Learned estimates of DFT results

KLiTlFeF6 [F-43m]; ML-r2SCAN, quasi-harmonic to first order; direction-averaged linear expansion coefficient αL(300 K) computed with the r2SCAN functional: 36.2 10⁻⁶/K
h-BN monolayer contacted by ZrTe₂; ML-r2SCAN+rVV10 with HSE06 band edges (remark: this method failed a lab check); Schottky barrier to the conduction band: 3.85 eV
Ti contact to GaP(110); ML-r2SCAN; interfacial energy: -1.65 J/m²
HgMo₆S₈ [Fm3̄m, #225]; ML-HSE06; estimated band gap: 0.00 eV
CaAg₂F₈ [C2/c, #15]; ML-r2SCAN; electron effective mass m*: 5.6 m_0
Mg₄Ta₂O₉ [Pbcn, #60]; ML-r2SCAN; estimated band gap: 4.94 eV
Ba₃SiO₅(001) (I4/mcm)/TaSb₂(101̄) (C2/m) stack; ML-r2SCAN+rVV10 (remark: this method failed a lab check); work of separation (WoS): 0.97 J/m²
NbY₂ [I4₁/amd, #141]; ML-r2SCAN; intrinsic resistivity at 300 K: 104 μΩ·cm
MgRh₂O₄ [Pnma, #62], Mg_Rh; ML-DD-RSH-CAM (remark: further charges may be stable); acceptor level (-1/0) above Ev: 0.74 eV
Ta₇Nb₈Tl₂C₇ [P3̄m1, #164]; ML-r2SCAN; modulus of elasticity in shear: 102 GPa
Pb(001) deposited on SiO₂(101) (α-cristobalite structure); ML-r2SCAN+rVV10 with HSE06 band edges; Schottky barrier to the conduction band: 3.37 eV
fcc Au, dilute Bi solute; ML-r2SCAN; E_sol relative to the pure solute element: 0.75 eV